Compound; Space group; Method; Result
La₃Co₅; P4/mmm; ML-r²SCAN; cohesive energy 4.42 eV/atom
SrLa₂YC; P4/mmm; ML-r²SCAN+rVV10; states at the Fermi level 0.87 per eV per atom